Estimates only: a machine-learned model predicted what each named method would give, and no value below is a calculation or measurement. Some random noise has been added.

For a system consisting of C on Mg's site next to interstitial H in MgO (Fm-3m), the ML-HSE06 binding energy (positive if they attract) (between neutral defects) is 4.21 eV.
We consider a single nickel interstitial sitting between the K (bcc) film and the Si(001) surface (remark: an idealized interface), for which the ML-r²SCAN segregation energy (minimum dopant energy over interface sites minus its energy within the semiconductor) is -0.3 eV.
Here the binding energy E_b for neutral pair from neutral constituents (energy cost of separating the pair) for a nearest-neighbor Crᵢ–F_N pair in hexagonal boron nitride is given by ML-HSE06 as 3.1 eV.
In the ML-HSE06 description of the Ag_i–Sb_Si pair in beta-Si3N4, the binding energy of the complex (positive if bound) for neutral pair from neutral constituents is about 1.2 eV.
The ML-HSE06 prediction for the pair binding energy (positive = bound) for neutral pair from neutral constituents of Bi on O's site next to Pd on La's site in hexagonal La2O3 (P-3m1) is 2.9 eV.
Here the interface segregation energy for bismuth on the Si sublattice at the boundary between Si(001) and a film of a-Al₂O₃ (remark: an idealized interface; a learned potential made the glass) is given by ML-r²SCAN as about -0.6 eV.
The ML-HSE06 functional places the pair binding energy (isolated defects minus complex) for neutral pair from neutral constituents for Ni on Ti's site next to interstitial Au in anatase TiO2 (I41/amd) at about 1.40 eV.
Within ML-r²SCAN, the relaxed separation energy per unit area for TiN(001) on MoSi₂(001) with 0.40 ML of oxygen where the two meet (remark: not checked against measurements) comes to 2.22 J m-2.
For Ag on Ge's site next to P on O's site in alpha-quartz GeO2 (P3121), ML-HSE06 gives the binding energy Eb (neutral defects, energy cost of separating the pair) as 6.2 eV.
The ML-r²SCAN+rVV10 prediction for the separation energy per unit area (after relaxation, impurity kept on the side that minimizes the energy) of the In(101)/La-terminated La₂SiO₅(010) interface with an amount of chlorine equivalent to 2/3 ML (remark: this method failed a lab check: a work of adhesion's change between two substrates) is 1.0 J m-2.
For the binding energy (separated minus paired, all defects neutral) of a vacancy on the S sublattice and palladium at a site normally held by W on neighbouring sites in monolayer WS₂, ML-HSE06 yields 1.6 eV.
